Surrogate-model predictions

{"compound": "monoclinic HfO2", "space_group": "P21/c", "system": "Se on O's site next to a vacancy of Hf", "method": "ML-estimated DFT-HSE06", "binding energy of the complex for Se_{O}⁰ + V_{Hf}⁴⁻ -> (Se_{O}–V_{Hf})⁴⁻ (energy released on pairing) [eV]": 1.9}
{"compound": "wurtzite ZnO", "system": "N_{O}–P_{Zn}", "method": "surrogate DFT-HSE06", "binding energy of the complex for EF at midgap (energy released on pairing) [eV]": 2.46}